None of the values below was calculated or measured; each is a machine-learned estimate of what the named method would yield. Some random noise has been added.

[ML-r2SCAN] The interfacial work of separation (both surfaces relaxed, impurity retained by the one that binds it more strongly) for a film of Cr(110) on Ta-ended tungsten carbide-type TaN(0001) with 7.4 atoms/nm² of Zr at the interface (remark: not checked against measurements) is about 3.4 J/m².
Here the overall cluster binding energy (all species neutral, positive when more stable than the fully separated parts) for a monovacancy with two Bi and two Mg substituted in its first shell in silicon is given by ML-HSE06 as 7.32 eV.
The ML-HSE06 data give the pairing energy (isolated neutral defects minus neutral pair, positive if bound) for a substitutional Cu atom with a single Co interstitial as its nearest neighbour in Ge (Fd-3m) as 1.6 eV.
Question: For the Tl(0001)-on-TaSi2(10-11) (C40 structure) interface carrying 8.1 atoms of Cl per square nanometre (remark: not checked against measurements), what is the relaxed work of adhesion in ML-r2SCAN? Answer: 0.4 J/m².
